Estimated by a model fitted to DFT

Pm-3m TmIn3(100) on Fm-3m PbTe(100) was studied in ML-predicted r²SCAN+rVV10 (remark: this method failed a lab check: work of separation), where its separation work equals 1.3 J m-2.
Within ML-predicted r²SCAN+rVV10, an Ag(001) coating on V-terminated A15-type V3Si(001) (remark: this method has passed no lab check, and failed one on pairs that react) is found to have an ideal work of separation (W_sep) of 2.5 J m-2.
Within ML-predicted r²SCAN+rVV10, the rock-salt NbN(100)/cubic TiW(100) [bcc (100)] interface is found to have a separation work of 5.5 J m-2.
Within ML-predicted r²SCAN+rVV10, the bcc Cr(110)/rhombohedral CuInO2(01-12) interface (remark: this method failed a lab check: work of separation) is found to have a separation work of 2.7 J m-2.
the tetragonal Ni2B(101)/hexagonal Hf5Ge3(10-11) interface was studied in ML-predicted r²SCAN+rVV10, where its separation work equals 4.3 J m-2.
the rhombohedral Pd20Te7(01-12)/orthorhombic Pd3Te2(010) interface was studied in ML-predicted r²SCAN+rVV10, where its separation work equals 1.9 J m-2.
Within ML-predicted r²SCAN+rVV10, Pm-3m SrTl(100) on I-43d Y2C3(100) is found to have a separation work of 1.7 J m-2.
the hexagonal WC(10-10)/orthorhombic Cr3C2(001) interface was studied in ML-predicted r²SCAN+rVV10, where its separation work equals 6.3 J m-2.